Machine-learning estimates, not calculations

When Fm-3m HfC(100) on Pm-3m BaSnO3(100) is calculated with estimated r2SCAN+rVV10 (remark: this method failed a lab check: work of separation), the work of separation (WoS) is 1.62 J m⁻².